These calculated values have been blurred a little, so none is exact

## zinc-blende CdTe, P on Te's site next to a vacancy of Cd
approximate HSE06 results
remark: the host may rearrange around P_Te–v_Cd(+1); the host may rearrange around P_Te–v_Cd(-1); P_Te–v_Cd can rearrange into a lower defect
transition level above valence band (+1/-1): 0.14 eV

## 4H-SiC, V_Si vacancy beside P replacing a C atom
approximate HSE06 results
remark: P_C–v_Si(-1) can rearrange into a lower defect; P_C–v_Si can rearrange into a lower defect
ε(-1/-2) referenced to the valence band edge: 1.91 eV

## zinc-blende InP, 1NN complex of Mg on the In sublattice with C substituting for P
approximate HSE06 results
remark: the host may rearrange around C_P–Mg_In(+2)
fixed-charge binding energy for C_P(-1) + Mg_In(-1) + 4 h⁺ → C_P–Mg_In(+2): 0.02 eV

## w-AlN, Hf-on-Al substitution and Li substituting for Al on neighbouring sites
approximate HSE06 results
binding energy in the neutral charge state: 4.96 eV

## WS2 in P63/mmc, Ni_int, q = 0, bulk 2H
approximate r2SCAN results
migration energy (within the (0 0 1) plane): 1.72 eV

## low quartz (SiO2), tin atom occupying a silicon site
approximate HSE06 results
charge transition level (0/-1) below the conduction band minimum: 1.27 eV

## HfZrO4 in Pc, Sc on Hf's site next to Ta on Hf's site, an ordered alloy
approximate HSE06 results
remark: some electrons of Sc_Hf–Ta_Hf(-4) may be the host's own
ε(-1/-4) referenced to the valence band edge: 5.47 eV

## cubic BN, C on N's site next to Mg on B's site
approximate HSE06 results
reaction energy gain for C_N(0) + Mg_B(-1) → C_N–Mg_B(-1): 0.9 eV